Estimates, from a fitted model

For each compound: ML-estimated band gap [electron volts]; ML-estimated indentation hardness [GPa]; ML-estimated optical dielectric constant
Fe(AsCS)2 1.76 3.11 7.8
Amm2 Ce4Ti0.06Se2.94O4 1.57 4.77 6.9
Bi2Pb2Se2S3 0.48 0.64 18
LuSc(GaO3)2 4.81 12.2 3.7
V3H2BrO11 2.41 3.45 4.4
In0.45Ga0.55P 1.98 6.6 9
SnB2O3H2 4.04 4.57 3.9
VNO 1.30 9.4 8
Pr0.02Ca0.98MnO3 1.48 10.1 7.3
GaSiMo3Se8 0.76 4.73 10
KEuGeO4 3.31 5.6 3.2
P0.94As0.06 0.47 3.84 10
DySiTe3 1.08 1.86 9
cubic GaAs0.9Bi0.1 (F-43m) 0.82 5.7 13
InP0.33Sb0.67 0.33 3.19 13
Fd-3m BeTl2S4 1.83 1.43 6.7
BeHgI3 2.91 0.94 4.8
Gd0.79Dy1.21Se3 1.47 2.46 8
Bi0.5S0.27Sb1.5Se2.73 0.99 0.82 16
Sc3Nb6W3S15N7 1.13 6.1 10
HfK2CaSe4 2.65 1.54 4.9
Sr2MgCu2(SO)2 2.85 4.54 5.2
Li3AlAs2 1.87 4.86 7.3
Sr2Al4H2O9 6.23 7.6 2.9